Machine-learning estimates, not calculations

According to surrogate HSE, Ag on Zn's site next to Ti on Zn's site in wurtzite ZnO [P63mc] has a binding energy (positive if they attract) (between neutral defects) of 2.25 eV. At the ML-estimated HSE level, a Si-on-Ga substitution complexed with a Se-on-Sb substitution (Si_Ga–Se_Sb) in GaSb shows a binding energy (positive if they attract) (Se_Sb(+1) + Si_Ga(+1) + 2 e⁻ → Se_Sb–Si_Ga(0)) of 0.14 eV.